ML-r²SCAN+rVV10 with HSE06 band edges gives a B6P (10-11) (R-3m)/CsPbF3 (110) (Pm-3m) stack a valence band discontinuity ΔE_v (positive if higher in B6P) of -0.8 eV. ML-DFT-HSE06 predicts that FeAs2 in Pnnm has an optical permittivity ε_opt of 17. ML-DFT-r2SCAN predicts that Mg3VS4 (100) in P-43m (from the bulk band edges) has an ionisation energy of 4.5 eV. ML-r²SCAN with HSE06 band edges predicts that the fluorine self-interstitial in SrPbF6 in R-3 (remark: further charges may be stable) has an ε(+/0) − E_v of 1.5 eV. ML-DFT-r2SCAN predicts that Zr4Mn3BiP3 in Pm has a G-modulus of 70 GPa. ML-r²SCAN+rVV10 with HSE06 band edges predicts that BaTiO3 (100) (Amm2) contacted by TmMg (110) (Pm-3m) (remark: this method failed a lab check; 4f levels left out) has an n-type Schottky barrier of 0.2 eV. ML-DFT-r2SCAN gives the iridium–yttrium anti-site defect pair in YIr3B in Pc (charge: 0) a site-exchange energy for two neighboring atoms of 4.4 eV. ML-DFT-r2SCAN predicts that K2MgCrRe2B6P12 in Cmc21 has an average lattice thermal conductivity κ_L at 300 K without isotope scattering (Boltzmann transport equation, r2SCAN) of 11 W/(m K). ML-DFT-r2SCAN predicts that amorphous 75.8SiO2·9.9Al2O3·14.3TiO2 (remark: a learned potential made the glass) has an estimated band gap E_g including band-tail states of 3.3 eV. an ML model of the study of a defect (r²SCAN, against HSE06's band edges, with one trapped carrier's self-interaction removed) gives interstitial copper in ScNbO4 in P2/c (remark: further charges may be stable) a defect formation energy for a midgap Fermi level, minimized over the allowed atomic chemical potentials of 1.5 eV. ML-r²SCAN+rVV10 with HSE06 band edges predicts that single-layer GeS on a Rh (110) electrode (remark: this method failed a lab check) has an n-type Schottky barrier of 1.0 eV. ML-DFT-r2SCAN gives LaMn2Bi2 in P-3m1 an estimated E_g of 0.2 eV. ML-r²SCAN+rVV10 gives AgMg(110) on AlF3(11−20) (rhombohedral trifluoride structure) (remark: this method failed a lab check) a work of interfacial separation per unit area of 0.5 J m-2. ML-DFT-r2SCAN predicts that FeRhB2 in P-6m2 has an estimated E_g of 0.0 eV. ML-DFT-r2SCAN gives MnFe18SiGe2 in P21/m an E_form of -0.1 eV per atom. ML-DFT-HSE06 gives Be15RuO16 in Cm an estimated E_g of 3.1 eV. ML-RPBE predicts that the (100) surface of RuPd in Cmcm has a surface energy σ of 1.6 J m-2. ML-DFT-HSE06 predicts that NaSmSe2 in R-3m has an optical permittivity ε_opt of 5.4. ML-DFT-r2SCAN gives an isolated Pt solute atom in Ca in P63/mmc a solution enthalpy referenced to the pure solute element of -1.5 eV. an ML model of a learned potential predicts that amorphous Si37Sb5Se58 has a mass density of 3.3 g/cm3. ML-r²SCAN+U+rVV10 predicts that VOF in P2/m has an estimated E_g of 0.9 eV. ML-DFT-r2SCAN gives BaTm2S4 in Pnma a B_0 of 68 GPa. ML-DFT-r2SCAN gives a-HfO2 with a LaHf metal gate (remark: a learned potential made the glass; this method failed a lab check) a Φ_m,eff of 3.3 eV. ML-r²SCAN+rVV10 predicts that MnSb (10-10) (P63/mmc)/Nd2S3 (101) (Pnma) (remark: this method failed a lab check) has an interface separation energy of 0.7 J m-2.